Neural-network predictions for known or invented materials (not simulated directly):

Calculations on TlGeAsO6 [P321] with ML-r²SCAN with spin–orbit coupling yield a valence spin splitting of 5.47 meV.
Calculations on Hf2Pd4Pt9 [I4/m] with ML-r2SCAN yield an absorption of a small sphere in water (700 to 1350 nm) of 3.39 μm²/μm³.
Calculations on La3ZrFeAs16W6 [No. 189] with ML-r2SCAN yield a width of hyperbolic range of 0.000 eV.
With ML-r²SCAN+rVV10 shifted to the HSE06 gap, we obtain for GeBrF [No. 129] a refractive index at 589 nm of 2.34.
Calculations on La8PtP3Pd4 [No. 166] with ML-r²SCAN+rVV10 yield a lowest plasma frequency of 1.99 eV.
Calculations on the In0.4375Ga0.5625As0.125P0.875–In0.0625Ga0.9375As0.875P0.125 heterointerface on a (001) GaAs substrate with ML-HSE06 with spin–orbit coupling yield a predicted second layer's gap of 1.32 eV.
Calculations on KBa2Ga3Cu3Ni7Ag4 [No. 115] with ML-r2SCAN yield a plasmonic quality −ε1/ε2 at 633 nm of 0.31.
With ML-HSE06, we obtain for Cs2Rb3AtO6 [No. 12] a predicted least direct gap with spin-orbit coupling of 2.61 eV.
Calculations on an I4/mmm In (101) contact to I222 Ag2BaSnSe4 (100) with ML-r²SCAN+rVV10 with HSE06 band edges (remark: this method failed a lab check) yield a hole barrier of 0.22 eV.
With ML-r²SCAN+U, we obtain for MgZnGeO4 [Pnma] a hole mass (along c) of 5.0 m_e.
With ML-r2SCAN, we obtain for Ba2Bi2S5 [No. 14] (at 300 K) a lattice thermal conductivity (c) of 0.79 W/(m K).
Calculations on C9H11Br2AlO2 [No. 2] with ML-r²SCAN with spin–orbit coupling yield a valence spin splitting coefficient α of 0.0000 eV Å.